# Neural-network predictions for known or invented materials (not calculations)

[ML-r2SCAN and r2SCAN+rVV10] monoclinic Bi₂SiS₅ (#15): static k value = 35.8
[ML-r2SCAN meta-GGA] orthorhombic Ba₃InAlGe₂ (#44): bulk modulus B = 34.6 GPa